Estimated by a model fitted to DFT

| formula | symmetry | case | method | result |
|---|---|---|---|---|
| monoclinic HfO2 | P21/c | Li_i defect next to the Cr interstitial | surrogate HSE06 | energy gain upon Cr_i(+1) + Li_i(+1) → Cr_i–Li_i(+2) -0.09 eV |
| 3C-SiC | - | Lu on the Si sublattice and one N atom in place of a host C atom on neighbouring sites | estimated HSE06 | charge-neutral pair binding energy 3.12 eV |